Rough figures, taken from calculations and perturbed at random

At the approximate HSE level, the V_Mg–V_Mg pair in B1 MgO (remark: the host may rearrange around v_Mg–v_Mg(+1); a lower state of v_Mg–v_Mg(+1) may be missing; v_Mg–v_Mg(0) can rearrange into a lower defect; the host may rearrange around v_Mg–v_Mg(0)) shows a (+/0) level's depth below the conduction band minimum of 6.41 eV.

According to approximate HSE, the Al_Hf–In_Hf pair in monoclinic HfO2 has a binding energy for (Al_Hf-In_Hf)^{2-} formed from Al_Hf^{-} + In_Hf^{-} (positive means attraction) of 0.07 eV.

At the approximate HSE level, the S_N–V_N pair in α-GaN shows a binding energy for (S_N-V_N)^{+} formed from S_N^{+} + V_N^{0} (positive means attraction) of 0.16 eV.

At the approximate HSE level, the B_C–P_Si pair in 3C-SiC (F-43m, #216) shows a (+/0) level relative to the valence band maximum of 0.54 eV.

At the approximate HSE level, the Hf_Zr–N_O pair in m-ZrO2 shows a binding energy for (Hf_Zr-N_O)^{4+} formed from Hf_Zr^{0} + N_O^{4+} (positive means attraction) of 0.09 eV.

According to approximate HSE, the Ga_Al–Sc_Al pair in wurtzite AlN (remark: at or just beyond a band edge in HSE06) has a (0/-) level relative to the valence band maximum of 5.09 eV.

According to approximate HSE, the P_C–C_i pair in diamond (C) (remark: P_C–C_i(+1) is lower with its parts further apart) has a (2+/+) level relative to the valence band maximum of -0.12 eV.

According to approximate HSE, the Ga_In–N_O pair in c-In2O3 has a binding energy for (Ga_In-N_O)^{-} formed from Ga_In^{0} + N_O^{-} (positive means attraction) of -0.14 eV.

According to approximate r²SCAN, diffusion of tantalum-site manganese via tantalum vacancies in bcc Ta has a three-dimensional migration energy of 1.25 eV.

According to approximate HSE, Mo_i diffusion in orthorhombic Si2N2O (q=+2, unpaired electrons: 4) has a migration barrier E_m in the [0 0 1] direction of 0.35 eV.

According to approximate r²SCAN, diffusion of gallium-site germanium via gallium vacancies in zinc-blende GaSb (q=-2) has a three-dimensional migration energy of 1.74 eV.

At the approximate HSE level, W_i diffusion in zinc-blende InP (q=+1, unpaired electrons: 1) (remark: The search reached its limit of time before it had tried every likely hop, so a lower path is likelier than usual; If the spin changes on the way, to 3 unpaired electrons, the barrier in r2SCAN could be as low as 0.95 eV; If the spin changes on the way, to 3 unpaired electrons, the barrier in HSE06 could be as low as 0.78 eV) shows a three-dimensional migration energy of 1 eV.